# Values estimated by a neural network for known or invented materials

SrMg(100) on Ca₂Si(011) was studied in ML-r²SCAN+rVV10 (remark: this method failed a lab check), where its work of separation equals 1.23 J/m².
A (1 0 0) slab of Cu₃Ni₂₄Al₅ (Pm3̄m) was studied in ML-DFT-r2SCAN, where its surface energy equals 2.37 J/m².
amorphous SiO2/HfO2 with an oxide layer of 50% Mo and 50% Sm was studied in ML-DFT-r2SCAN (remark: a learned potential made the glass; this method failed a lab check; the HfO2 is largely crystalline), where its threshold shift equals -0.318 V.
PuS₂ (P4/nmm) was studied in ML-DFT-PBEsol, where its resistivity at 300 K equals 36.2 μΩ cm.
AlSbO2F2 (C2/c) was studied in ML-r²SCAN+U, where its mean electron mass equals 0.77 electron masses.
Within an ML model of a dielectric-dependent hybrid+SOC, the interface of PbSn₀.₅Zr₀.₅O₃ with NaSbO₃, (001) orientation, at the in-plane lattice constant of PrScO₃ (remark: this method failed a lab check) is found to have an electron barrier from the first layer into the second of -1.81 eV.
Within ML-DFT-r2SCAN, CaBeGeO4 (P63) is found to have a hole mass of 5.6 m_e.
Within ML-r²SCAN+rVV10 with HSE06 band edges, Cu(100)/cubic ZrO₂(111), lattice match 2 (remark: this method failed a lab check) is found to have an electron barrier of 1.18 eV.
Within ML-r²SCAN and r²SCAN+rVV10, Ba5Ga3Au3Se9S18 (Pc) is found to have an electronic permittivity of 5.92.
P₂O₃/Ge was studied in ML-r²SCAN with hybrid band edges (remark: a learned potential made the glass; this method failed a lab check), where its electron barrier equals 4.55 eV.
Within ML-DFT-r2SCAN, Cu2CoAlSe4 (I-42m) is found to have a bulk modulus of 71 GPa.
AlPSe₂S₂ (P222) was studied in ML-r²SCAN+rVV10, where its mean electron mass equals 1.54 electron masses.
Within ML-r²SCAN+rVV10, the (102) surface of InSr2Cl5 (I4/mcm) is found to have a surface energy of 0.36 J/m².
Within ML-DFT-r2SCAN, the (102) surface of Nb2Ni9Ag (P4/mmm) is found to have a surface energy of 2.35 J/m².
Dilute-limit Ti incorporation in Nb was studied in ML-DFT-r2SCAN, where its heat of solution from its element equals 0.20 eV.
Within ML-DFT-r2SCAN, a neutral missing K atom in KLaCr₂O₈ (P2₁/c) (K-rich) is found to have a defect formation energy of 6.36 eV.
I-42d CuGaS2(101) on I41/amd ScPO4(100) was studied in ML-r²SCAN+rVV10 with HSE06 band edges, where its valence offset (film less substrate) equals 3.61 eV.
Within ML-HSE06 on a learned potential's paths, Np vacancy migration in Sr₂CeNpP₄ (P2/m) (path: the easiest) is found to have a migration barrier of 2.44 eV.
Within ML-r²SCAN+rVV10, H-Mo-N-C glass (34 at.% Mo, 19 at.% N and 9 at.% C, balance H, mass density 1.959 g cm⁻³) (remark: a learned potential made the glass) is found to have a Young's modulus of 139 GPa.
the interface of KSb₀.₇₅Ta₀.₂₅O₃ with NaTaO₃, (001) orientation, at the in-plane lattice constant of KTaO₃ was studied in an ML model of a dielectric-dependent hybrid+SOC (remark: this method failed a lab check), where its hole barrier from the first layer into the second equals -0.30 eV.
Within ML-DFT-r2SCAN, Zn₃Sn₃As₂P₄ (P1̄) is found to have an electronic permittivity by r2SCAN of 11.6.
Within ML-r²SCAN with hybrid band edges, P₀.₆Hf₀.₄O₂.₃/GaN (remark: a learned potential made the glass; this method failed a lab check) is found to have an electron barrier of 3.71 eV.
Within ML-DFT-r2SCAN, a film of Sr₃Mn on ZrO₂ (remark: a learned potential made the glass; this method failed a lab check) is found to have an effective work function of 3.55 eV.
Within ML-DFT-r2SCAN, a (303̄1) slab of Sc₃La (P6₃/mmc) is found to have a work function of 3.15 eV.